ML-DFT (r2SCAN) predicts that MgO6Sc2Zr [Ibca] has a high-frequency dielectric constant of 4.04.
ML-r²SCAN+rVV10 predicts that Pt(001) on La2SiO5(−101) (X1 oxyorthosilicate structure) (remark: this method failed a lab check) has an interfacial work of separation of 1.25 J/m^2.